- Ga0.625Al0.375As/In0.25Ga0.75As0.1875P0.8125 heterojunction, (001) orientation, at the in-plane lattice constant of AlP: ML-HSE06 with spin–orbit coupling (remark: this method failed a lab check) conduction band offset ΔE_c (positive if lower in the first layer) 0.03 eV
- GaAs0.5625P0.4375/Zn0.0625Mg0.9375Te on GaAs(001): ML-HSE06 with spin–orbit coupling (remark: this method failed a lab check) conduction band offset ΔE_c (positive if lower in the first layer) 0.19 eV
- Ga0.4375In0.5625As/GaSb0.25As0.75 heterojunction, (001) orientation, at the in-plane lattice constant of InP: ML-HSE06 with spin–orbit coupling (remark: this method failed a lab check) conduction band offset ΔE_c (positive if lower in the first layer) 0.28 eV
- Ga0.625Al0.375As/Ga0.25Al0.75P heterojunction, (001) orientation, at the in-plane lattice constant of GaAs: ML-HSE06 with spin–orbit coupling (remark: this method failed a lab check) conduction band offset ΔE_c (positive if lower in the first layer) -0.52 eV
- Ga0.8125Al0.1875As/Al0.5In0.5P heterojunction, (001) orientation, at the in-plane lattice constant of AlAs0.6875P0.3125: ML-HSE06 with spin–orbit coupling (remark: this method failed a lab check) conduction band offset ΔE_c (positive if lower in the first layer) -0.07 eV
- In0.1875Al0.8125As/AlAs on AlAs0.25P0.75(001): ML-HSE06 with spin–orbit coupling (remark: this method failed a lab check) conduction band offset ΔE_c (positive if lower in the first layer) -0.02 eV
- AlSb/Al0.625Ga0.375P0.5Sb0.5 on Al0.25Ga0.75Sb(110): ML-HSE06 with spin–orbit coupling (remark: this method failed a lab check) conduction band offset ΔE_c (positive if lower in the first layer) -0.57 eV
- Zn0.4375Cd0.5625Se/Zn0.6875Cd0.3125Se on Zn0.4375Cd0.5625Se(001): ML-HSE06 with spin–orbit coupling (remark: this method failed a lab check) conduction band offset ΔE_c (positive if lower in the first layer) 0.18 eV
- In0.625Al0.0625Ga0.3125P/In0.25Al0.75As0.375P0.625 heterojunction, (001) orientation, at the in-plane lattice constant of InP: ML-HSE06 with spin–orbit coupling (remark: this method failed a lab check) conduction band offset ΔE_c (positive if lower in the first layer) 0.11 eV
- InSb0.1875P0.8125/GaAs heterojunction, (001) orientation, at the in-plane lattice constant of In0.9375Ga0.0625P: ML-HSE06 with spin–orbit coupling (remark: this method failed a lab check) conduction band offset ΔE_c (positive if lower in the first layer) 0.03 eV
- GaSb/GaSb0.9375As0.0625 heterojunction, (001) orientation, at the in-plane lattice constant of In0.125Ga0.875As: ML-HSE06 with spin–orbit coupling (remark: this method failed a lab check) conduction band offset ΔE_c (positive if lower in the first layer) -0.01 eV
- In0.1875Al0.375Ga0.4375P/AlP heterojunction, (001) orientation, at the in-plane lattice constant of GaAs: ML-HSE06 with spin–orbit coupling (remark: this method failed a lab check) conduction band offset ΔE_c (positive if lower in the first layer) -0.36 eV